Neural-network predictions (not first-principles results):

Q: What does an ML model of the study of adsorption in HSE06+D4 (starting from r²SCAN's structures) give for the (001) Cu₅Ag₄ surface [No. 59]?
A: The adsorption energy of H2O by HSE06+D4 is -0.34 eV.

Q: What does ML-HSE06 with spin–orbit coupling give for ZnSe/In0.9375Al0.0625As on Ge(110) (remark: this method failed a lab check)?
A: The hole barrier from the first layer into the second is -1.29 eV.

Task: estimate the ML-r²SCAN+rVV10 result for (TeO₂)₀.₈₃(HfO₂)₀.₁₇ glass (remark: a learned potential made the glass).
Answer: density 5.99 g/cm³

Task: estimate the ML-r²SCANh result for ordered Sc₀.₁₂₅Al₀.₈₇₅N [No. 115].
Answer: static dielectric constant 8.5

Task: estimate the ML-r²SCAN+rVV10 result for SiHg₃TeSeO₁₀ [No. 2].
Answer: bulk modulus 63 GPa

Q: What does ML-r²SCAN+U and HSE06 give for Tl₂BaP₄O₁₂ [No. 82]?
A: The static dielectric constant is 10.9.

Q: What does ML-HSE06 with spin–orbit coupling give for the junction between GaAs₀.₀₆₂₅Sb₀.₉₃₇₅ and InP (substrate: InP(110)) (remark: this method failed a lab check)?
A: The hole barrier from the first layer into the second is 1.27 eV.

Q: What does ML-r²SCAN+rVV10 with HSE06 band edges give for Lu₂Sn₂O₇ (110)/BaHfN₂ (001)?
A: The valence offset (film less substrate) is -2.72 eV.

Task: estimate the ML-HSE06 with spin–orbit coupling result for the junction between In₀.₄₃₇₅Ga₀.₅₆₂₅As₀.₁₈₇₅P₀.₈₁₂₅ and AlAs (substrate: InP(001)) (remark: this method failed a lab check).
Answer: electron barrier from the first layer into the second 0.20 eV

Task: estimate the ML-r²SCAN+rVV10 result for VS₂/single-layer GaTe.
Answer: unrelaxed work of separation 0.27 J/m²

Task: estimate the ML-r2SCAN result for Lu₂PSe [No. 59].
Answer: estimated band gap 0.00 eV

Task: estimate the ML-r²SCAN with HSE06's shift result for 56.2La₂O₃·43.8TiO₂ glass (remark: a learned potential made the glass; this method failed a lab check).
Answer: estimated Tauc gap 4.69 eV

Task: estimate the ML-r²SCAN+rVV10 result for the Li_Ta + Ta_Li antisite pair in Ta₂LiO₅ [No. 63] (charge: 0).
Answer: energy to exchange two nearby atoms 1.86 eV

Task: estimate the ML-HSE06 with spin–orbit coupling result for the junction between In₀.₁₈₇₅Al₀.₈₁₂₅As₀.₉₃₇₅P₀.₀₆₂₅ and AlAs₀.₈₇₅P₀.₁₂₅ (substrate: AlP₀.₆₂₅Sb₀.₃₇₅(001)) (remark: this method failed a lab check).
Answer: hole barrier from the first layer into the second 0.10 eV

Task: estimate the ML-r²SCAN+rVV10 with HSE06 band edges result for BaSe (100)/CsPbCl₃ (100).
Answer: valence offset (film less substrate) -0.18 eV

Q: What does ML-r²SCAN+U, with HSE06's ε∞ give for TcSiO₃ [No. 62]?
A: The static dielectric constant is 13.0.